Properties predicted by machine learning for materials that may not exist.

compound; symmetry; theory; vibrational free energy (1000 K) [meV/atom]
Ba4P2O; Cmce; ML-r2SCAN+rVV10; -486
MgFeSiO4; Imma; ML-r2SCAN+U; -147
Ba20Se3S15O2; C2/m; ML-r2SCAN+rVV10; -466
Fe5Cu3GeB6; Immm; ML-DFT-r2SCAN; -213
HfNi9Te2S3; Pm; ML-DFT-r2SCAN; -370
V8C7; P4_332; ML-DFT-r2SCAN; -134
SrFe3O8; P2_1/m; ML-r2SCAN+U; -203
Cd2GaAg5TeS9; P-3m1; ML-r2SCAN+rVV10; -444
NaFe2AgBi2S7; P2_1/c; ML-DFT-r2SCAN; -412
andradite (Ca3Fe2Si3O12); -; ML-DFT-r2SCAN; -154
LaAlSeO6; P-31c; ML-DFT-r2SCAN; -174
K3Nb3O6(BO3)2; P-62m; ML-DFT-r2SCAN; -214
NH4BSbO4F; Cc; ML-r2SCAN+rVV10; -21
Ba3Cu2Al2F16; P2_1; ML-r2SCAN+rVV10; -287
KBeAs; P6_3/mmc; ML-DFT-r2SCAN; -339
ScInTe2S; P6_3/m; ML-r2SCAN+rVV10; -462